Estimates, from a fitted model

# ML-estimated refractive index; ML-estimated atomic volume Ω [Å³]; ML-estimated polycrystalline bulk modulus [GPa]; ML-estimated thermal conductivity [W/(m K)]
Cu0.2Be0.8Sb2F12 1.36, 13.99, 17.8, 1.87
Cs3FeC6N6 1.60, 21.2, 27.0, 1.45
Ag2PtF6 1.75, 14.01, 32.8, 0.88
Sc2Ti4O11 2.29, 11.49, 172, 4.43
Y6S2O15 1.82, 12.64, 131, 2.97
Rb2MgH4Br4O2 1.61, 21.6, 16.2, 0.70
Zn0.97Li0.014Fe0.0098In0.0002Sr0.006CO3 1.80, 9.50, 127, 3.57
MgCdClF3 1.54, 15.15, 63, 2.11